Estimates, from a fitted model

ML-estimated fundamental gap [eV]
Be0.74Mg0.26O [No. 225] is 9.2
Ba6Na4NbAl3O15 is 4.2
TePAu is 0.78
P4H3O3F2 is 5.2
TlNbS3 is 0.9
CuHgAsS3 is 1.5
In0.3Ga0.7CuSe2 is 1.4
Nb2CuO5.82Ge0.18 is 2.1